Sr₂MnTiO₅ [Ima2, #46]; ML-r2SCAN+U and HSE06; ε_inf 4.27
Mo₂SeSO₁₀ [P2₁/c, #14]; ML-DFT (r2SCAN); ε_inf 3.97
Ba₅Lu₂O₁₁ [Ima2, #46]; ML-HSE06, on the structure from r2SCAN; ion-clamped dielectric constant from the HSE06 hybrid functional 3.45
Ge₅TeSe₄ [Pm, #6]; ML-DFT (r2SCAN); high-frequency dielectric constant ε∞ (r2SCAN) 23.9
Er₂NpO₆ [P4₂/mnm, #136]; ML-hybrid DFT (HSE06); ε_inf 4.09
AgBiP2O7 [P1]; ML-DFT (r2SCAN); ε_inf 3.47
K₃LaPdRu₂O₉ [P1̄, #2]; ML-hybrid DFT (HSE06); ε_inf 4.87
Rb₂AgBiF₆ [I4/m, #87]; ML-DFT (r2SCAN); high-frequency dielectric constant ε∞ (r2SCAN) 2.62